{"formula": "amorphous Fe76Nb14Co10", "xc": "ML-r²SCAN", "remark": "a learned potential made the glass", "formation energy per atom [eV atom⁻¹]": 0.12}
{"formula": "amorphous Ni38W39Ir8P15", "xc": "ML-r²SCAN", "remark": "a learned potential made the glass", "formation energy per atom [eV atom⁻¹]": -0.01}
{"formula": "amorphous Te₀.₆₄In₀.₃₆O₁.₈₂", "xc": "ML-r²SCAN+rVV10", "remark": "a learned potential made the glass", "formation energy per atom [eV atom⁻¹]": -1.38}
{"formula": "amorphous W₀.₄Ta₀.₃₆Zr₀.₂₄O₂.₅₈", "xc": "ML-r²SCAN+rVV10", "remark": "a learned potential made the glass", "formation energy per atom [eV atom⁻¹]": -2.79}
{"formula": "amorphous Sb52Sn32W16 oxide", "xc": "ML-r²SCAN+rVV10", "remark": "a learned potential made the glass", "formation energy per atom [eV atom⁻¹]": -1.67}
{"formula": "amorphous Y₀.₅₄Si₀.₄₆O₁.₇₃", "xc": "ML-r²SCAN+rVV10", "remark": "a learned potential made the glass", "formation energy per atom [eV atom⁻¹]": -3.48}
{"formula": "amorphous Nb₀.₇₆Al₀.₂₄O₂.₂₆", "xc": "ML-r²SCAN+rVV10", "remark": "a learned potential made the glass", "formation energy per atom [eV atom⁻¹]": -2.91}
{"formula": "amorphous Al48Y38Hf14 oxide", "xc": "ML-r²SCAN+rVV10", "remark": "a learned potential made the glass", "formation energy per atom [eV atom⁻¹]": -3.56}
{"formula": "amorphous Fe₈₄H₁₆ (ρ = 2.753 g/cm³)", "xc": "ML-r²SCAN+rVV10", "remark": "a learned potential made the glass", "formation energy per atom [eV atom⁻¹]": 0.34}
{"formula": "amorphous As₂₃Ga₂₀Sb₈Se₄₉", "xc": "ML-r²SCAN+rVV10", "remark": "a learned potential made the glass", "formation energy per atom [eV atom⁻¹]": -0.30}
{"formula": "amorphous Si57Al31Zn12 oxide", "xc": "ML-r²SCAN+rVV10", "remark": "a learned potential made the glass", "formation energy per atom [eV atom⁻¹]": -2.89}
{"formula": "amorphous Si₀.₆₉Ta₀.₂Al₀.₁₁O₂.₀₄₅", "xc": "ML-r²SCAN+rVV10", "remark": "a learned potential made the glass", "formation energy per atom [eV atom⁻¹]": -2.97}